Within ML-r2SCAN+rVV10, bilayer NaNH3I (remark: this method failed a lab check) is found to have a work of separation of 0.280 J/m².
a two-layer TaSe2Cl2 slab was studied in ML-r2SCAN+rVV10 (remark: this method failed a lab check), where its work of separation equals 0.234 J/m².
Within ML-r2SCAN+rVV10, a two-layer Nb3SCl7 slab (remark: this method failed a lab check) is found to have a work of separation of 0.240 J/m².
bilayer GaGeSe was studied in ML-r2SCAN+rVV10 (remark: this method failed a lab check), where its work of separation equals 0.251 J/m².
Within ML-r2SCAN+rVV10, a two-layer TaRhTe4 slab (remark: this method failed a lab check) is found to have a work of separation of 0.356 J/m².
Within ML-r2SCAN+rVV10, bilayer V2Se3 (remark: this method failed a lab check) is found to have a work of separation of 0.344 J/m².
Within ML-r2SCAN+rVV10, bilayer PtSe (remark: this method failed a lab check) is found to have a work of separation of 0.582 J/m².
Within ML-r2SCAN+rVV10, a two-layer AgTe slab (remark: this method failed a lab check) is found to have a work of separation of 0.366 J/m².
Within ML-r2SCAN+rVV10, bilayer TiNBr (group 59) (remark: this method failed a lab check) is found to have a work of separation of 0.245 J/m².
Within ML-r2SCAN+rVV10, a two-layer CdPSe3 slab (remark: this method failed a lab check) is found to have a work of separation of 0.249 J/m².
a two-layer MnSe slab was studied in ML-r2SCAN+rVV10 (remark: this method failed a lab check), where its work of separation equals 0.350 J/m².
a two-layer GeAsSe slab was studied in ML-r2SCAN+rVV10 (remark: this method failed a lab check), where its work of separation equals 0.272 J/m².